Surrogate-model predictions

compound & functional & remark & work of separation [J/m²] \\
\hline
rhombohedral Ti5Al2C3(0001)/rhombohedral Cs2O(10-14) & surrogate r²SCAN+rVV10 & this method failed a lab check: work of separation & 2.06 \\
hexagonal WC(10-11)/cubic Al(100) & surrogate r²SCAN+rVV10 & - & 3.58 \\
Au(001) on top of SnO(001) & surrogate r²SCAN+rVV10 & this method failed a lab check: a work of adhesion's change between two substrates & 1.28 \\
Ir(001) on top of Mg-terminated MgB2(0001) & surrogate r²SCAN+rVV10 & this method has passed no lab check, and failed one on pairs that react & 4.55 \\
cubic TmTl(110)/cubic LaNi2(111) & surrogate r²SCAN+rVV10 & - & 1.98 \\
orthorhombic Co2Si(100)/cubic ThTe(110) & surrogate r²SCAN+rVV10 & - & 3.59 \\
cubic Pt(110)/cubic SmRh(110) & surrogate r²SCAN+rVV10 & - & 4.2 \\
P4/mcc NbTe4(110) on Pm-3m MgPd(110) & surrogate r²SCAN+rVV10 & - & 1.11 \\
P-6m2 WC(10-11) on Pbcn W2C(111) & surrogate r²SCAN+rVV10 & - & 5.17 \\
TiAl(101) on top of Mo-terminated Mo3Si(110) & surrogate r²SCAN+rVV10 & this method has passed no lab check, and failed one on pairs that react & 4.19 \\
tetragonal VNi3(101)/triclinic CaGe2O5(010) & surrogate r²SCAN+rVV10 & this method failed a lab check: work of separation & 2.32 \\
cubic YNi2(100)/cubic VTc(110) & surrogate r²SCAN+rVV10 & - & 3.92 \\